Estimated by a model fitted to DFT

Q: What does ML-estimated DFT-HSE06 give for a pair made of a Hf dopant on a Si site and an In dopant on a Si site (Hf_Si–In_Si) in Si2N2O in No. 36?
A: The E_bind (neutral defects, positive = bound) is 0.25 eV.

Q: What does estimated DFT-HSE06 give for a pair made of a Ca dopant on an Al site and a Zn dopant on an Al site (Ca_Al–Zn_Al) in alpha-Al2O3 in No. 167?
A: The E_bind (Ca_Al[+] + Zn_Al[+] ⇌ (Ca_Al–Zn_Al)[2+], positive = bound) is 0.32 eV.

Task: estimate the ML-estimated DFT-HSE06 result for Bi on Si's site next to interstitial Co in diamond cubic Si in Fd-3m.
Answer: E_bind (Bi_Si[+] + Co_i[0] ⇌ (Bi_Si–Co_i)[+], positive = bound) -0.03 eV

Q: What does ML-predicted DFT-HSE06 give for a pair made of a Ga substitutional and a Cu interstitial (Ga_C–Cu_i) in cubic diamond (C)?
A: The E_bind (Ga_C[-] + Cu_i[+] ⇌ (Ga_C–Cu_i)[0], positive = bound) is 1.64 eV.

Task: estimate the ML-DFT-HSE06 result for a pair made of an As dopant on a Hf site and a P dopant on an O site (As_Hf–P_O) in m-HfO2.
Answer: E_bind (Fermi level at the host's own trapped hole's level, positive = bound) -0.63 eV

Task: estimate the ML-DFT-HSE06 result for a pair made of an In dopant on an Al site and an O interstitial (In_Al–O_i) in AlN.
Answer: E_bind (In_Al[0] + O_i[+] ⇌ (In_Al–O_i)[+], positive = bound) -0.01 eV

Q: What does ML-estimated DFT-HSE06 give for a pair made of a Ca dopant on a Ga site and a Cl interstitial (Ca_Ga–Cl_i) in monoclinic Ga2O3?
A: The E_bind (neutral defects, positive = bound) is 2.86 eV.

Task: estimate the ML-estimated DFT-HSE06 result for a pair made of a K dopant on an Al site and a Mg dopant on an Al site (K_Al–Mg_Al) in AlAs.
Answer: E_bind (K_Al[2+] + Mg_Al[-] ⇌ (K_Al–Mg_Al)[+], positive = bound) 0.59 eV

Q: What does surrogate DFT-HSE06 give for a pair made of a Be dopant on a Ga site and a Mn interstitial (Be_Ga–Mn_i) in GaP?
A: The E_bind (neutral defects, positive = bound) is 2.06 eV.

Task: estimate the ML-DFT-HSE06 result for a pair made of a Fe dopant on a Ga site and an Y dopant on a Ga site (Fe_Ga–Y_Ga) in GaN.
Answer: E_bind (Fe_Ga[0] + Y_Ga[0] ⇌ (Fe_Ga–Y_Ga)[0], positive = bound) 0.07 eV

Q: What does surrogate DFT-HSE06 give for Ga on Ti's site next to Y on Ti's site in rutile TiO2 in P42/mnm?
A: The E_bind (neutral defects, positive = bound) is 0.61 eV.

Task: estimate the estimated DFT-HSE06 result for a pair made of a Sb dopant on a B site and a Ti dopant on a B site (Sb_B–Ti_B) in cubic BAs.
Answer: E_bind (Sb_B[+] + Ti_B[0] ⇌ (Sb_B–Ti_B)[+], positive = bound) 0.29 eV